Estimates, from a fitted model

Columns: ML-estimated C11 [GPa]; ML-estimated enthalpy of formation [eV/atom]
Si<sub>3</sub>Te<sub>4</sub> | 35.2, -0.14
Nd2Mg3Sb2As2 | 98, -1.01
AgH (silver monohydride) | 83, 0.19
GdO (gadolinium(II) oxide) | 302, -3.13
LuN<sub>5</sub> | 104, -0.10
Cs9Dy6As2I6Br27 | 25.6, -1.83
Ni3.0096Pt0.0304Al0.88Ta0.08 | 237, -0.41
Nd<sub>0.98</sub>Tb<sub>0.02</sub> [No. 194] | 54, -0.05
TeF<sub>6</sub> (tellurium(VI) fluoride) | 15.1, -2.07
PbMg<sub>0.28</sub>Nb<sub>0.72</sub>O<sub>3</sub> | 150, -2.29
Ag<sub>7</sub>Mg<sub>3</sub>O<sub>8</sub>Sc | 170, -1.54
Mn<sub>0.9</sub>V<sub>0.1</sub>F<sub>2</sub> | 111, -2.95
Fe<sub>0.97</sub>Os<sub>0.03</sub>H<sub>2</sub> [No. 136] | 180, -0.01
Cd<sub>2</sub>F<sub>8</sub>MnNa<sub>2</sub> | 104, -2.71
ClNi | 67, -0.67
F<sub>4</sub>KRh | 109, -2.28
Ho<sub>0.8</sub>Dy<sub>0.2</sub> | 74, -0.08
Bi0.97Sb0.03 | 66, 0.00
Sr2NbO4 | 261, -3.13
CoI<sub>5</sub>Na<sub>3</sub> | 19.9, -1.06
Ca<sub>2</sub>F<sub>14</sub>Zn<sub>5</sub> | 120, -3.10
SnCeSe4 | 75, -1.16
Au1.6Pt0.4Sn0.951 | 145, -0.23
BaGe<sub>9</sub>Ru<sub>6</sub>Y<sub>9</sub>Zn | 167, -0.78